Na₂Y₃AgSe₆ [C2/m, monoclinic] / ML-r²SCAN+rVV10 / elastic constant (C66) 28.1 GPa
Ba₂SrAs₂ [P2₁/c, monoclinic] / ML-r²SCAN+rVV10 and r²SCAN / elastic constant (C66) 12.9 GPa
Sc₇AlIn₇Ni₂Pt₇ [Cmc2₁, orthorhombic] / ML-r2SCAN / elastic constant (C66) 53.1 GPa
V₂NiAgRh₃ [P2₁, monoclinic] / ML-r2SCAN / elastic constant (C66) 88.5 GPa
strontium gallate (SrGa₂O₄) [Cm, monoclinic] / ML-r2SCAN / elastic constant (C66) 34.2 GPa
Cu₂AuF₆ [P1̄, triclinic] / ML-r2SCAN / elastic constant (C66) 9.3 GPa
Cd4SSe3 [Pmmm] / ML-r²SCAN+rVV10 / elastic constant (C66) 29.0 GPa
Sc₁₀ZnMoRu₁₂ [I4/mmm, tetragonal] / ML-r2SCAN / elastic constant (C66) 62.1 GPa
AlZr₂Ga₂ [P4/mbm, tetragonal] / ML-r2SCAN / elastic constant (C66) 86.0 GPa
Ag₇CoF₁₂ [P1̄, triclinic] / ML-r²SCAN+U / elastic constant (C66) 12.8 GPa
La₃Zn₂Al [P4/mmm, tetragonal] / ML-r2SCAN / elastic constant (C66) 39.7 GPa
La₃Ag₂Cu₄ [C2/m, monoclinic] / ML-r2SCAN / elastic constant (C66) 15.4 GPa
C18H16RuBr5O4 [P-1] / ML-r²SCAN+rVV10 / elastic constant (C66) 7.1 GPa
LaPt₂SnO₆ [P1, triclinic] / ML-r²SCAN+U / elastic constant (C66) 55.1 GPa
Ba₂Cu₂UZr₅ [C2/m, monoclinic] / ML-r²SCAN+rVV10 / elastic constant (C66) 25.5 GPa
NbIn5Al [P4/mbm] / ML-r2SCAN / elastic constant (C66) 30.1 GPa
La₂(HPO₃)F₂ [Pnma, orthorhombic] / ML-r²SCAN+U / elastic constant (C66) 34.8 GPa
LaPdIn6 [P4/mmm] / ML-r2SCAN / elastic constant (C66) 25.1 GPa
Ra₄Cu₃Pd [Pmm2, orthorhombic] / ML-r2SCAN / elastic constant (C66) 11.6 GPa
PtNi₈ [I4/mmm, tetragonal] / ML-r2SCAN / elastic constant (C66) 59.2 GPa
MgY2O4 [P4122] / ML-r2SCAN / elastic constant (C66) 54.0 GPa
Ag₂MgSiS₄ [I4̄, tetragonal] / ML-r2SCAN / elastic constant (C66) 23.2 GPa
KCaSi₄ [I4̄m2, tetragonal] / ML-r2SCAN / elastic constant (C66) 32.5 GPa
SrNaCr₂O₈ [F222, orthorhombic] / ML-r²SCAN+U / elastic constant (C66) 18.7 GPa